# Predictions of a model fitted to DFT (not simulated directly)

Task: estimate the ML model of a dielectric-dependent hybrid+SOC result for the interface of SrSnO₃ with SrHfO₃ grown on KSbO₃(001) (remark: this method failed a lab check).
Answer: VBO (SrSnO₃ − SrHfO₃) -0.25 eV

Q: What does ML-r2SCAN+U and HSE06 give for Sr₂VWO₆ in C2/m?
A: The static dielectric constant is 24.0.

Task: estimate the ML-r2SCAN+rVV10 result for Tl₂₀H₂₀CoN₂O₈ in P1̄ (remark: without LO-TO splitting).
Answer: highest Γ-point phonon frequency 2990 cm^-1

Q: What does ML-r2SCAN meta-GGA give for amorphous Ti76Ta14Si10 oxide (remark: a learned potential made the glass)?
A: The formation energy is -2.79 eV per atom.

Task: estimate the ML-HSE06 hybrid DFT result for Na₂Cd(CN₂)₂ in P3̄m1.
Answer: ΔHf -0.24 eV per atom

Task: estimate the ML-r2SCAN meta-GGA result for Zn₃Sc₂N₄ in R3̄m.
Answer: estimated energy gap 0.91 eV

Task: estimate the ML-r2SCAN meta-GGA result for Hf₄NbGa₅Fe in P2/m.
Answer: compression modulus 134 GPa

Q: What does ML-r2SCAN meta-GGA give for Cd4ZnSe5 in R3m?
A: The modulus of rigidity (G) is 16.9 GPa.